Machine-learning estimates, not calculations

## ordered Hf0.5Zr0.5O2 [Pc, monoclinic], complex of a Na dopant on a Hf site and a Hf vacancy defect, ordered mixed crystal
ML-predicted HSE06 results
binding energy (positive if they attract) (Na_Hf(-1) + v_Hf(0) → Na_Hf–v_Hf(-1)): 1.45 eV

## h-BN, complex of a C dopant on a N site and a F dopant on a N site
ML-HSE06 results
binding energy (positive if they attract) (C_N(-1) + F_N(+1) → C_N–F_N(0)): 1.82 eV

## CuAu-I ordered InGaAs2 [P-4m2], Zr on In's site next to interstitial H, an ordered alloy
estimated HSE06 results
remark: shallow levels aren't counted
transition level above valence band (+2/0): 0.47 eV

## monoclinic ZrO2, complex of a C dopant on an O site and a Fe dopant on a Zr site
surrogate HSE06 results
binding energy (positive if they attract) (between neutral defects): 3.76 eV

## W, W-vacancy-assisted migration of W-site K
ML-estimated r2SCAN results
migration barrier: 2.13 eV

## anatase TiO2 [I41/amd], Re on Ti's site next to Si on Ti's site
ML-HSE06 results
binding energy (positive if they attract) (Re_Ti(+3) + Si_Ti(+1) → Re_Ti–Si_Ti(+4)): -0.1 eV

## cubic Y2O3 [Ia-3, cubic], complex of a K dopant on an Y site and a H interstitial
ML-estimated HSE06 results
binding energy (positive if they attract) (between neutral defects): 4.64 eV

## BAs [F-43m, cubic], B-vacancy-assisted migration of B-site C, zinc-blende, q = 0
ML-HSE06 results
migration barrier: 3.89 eV